# Estimates from a network trained on simulations for possibly hypothetical materials (not simulated directly)

Compound; Theory; Remark; Separation work [J/m2]
bilayer Ag₂WS₄; ML-r2SCAN+rVV10; this method failed a lab check; 0.232
bilayer CoTe; ML-r2SCAN+rVV10; this method failed a lab check; 0.368
bilayer MgCu₃I₂(OH)₆; ML-r2SCAN+rVV10; this method failed a lab check; 0.618
bilayer YSe₃; ML-r2SCAN+rVV10; this method failed a lab check; 0.372
bilayer Ti₅P₂S₄; ML-r2SCAN+rVV10; this method failed a lab check; 0.396
bilayer VF₄; ML-r2SCAN+rVV10; this method failed a lab check; 0.268
bilayer TaMn₂Te₂; ML-r2SCAN+rVV10; this method failed a lab check; 0.354
bilayer GaSiTe₃; ML-r2SCAN+rVV10; this method failed a lab check; 0.271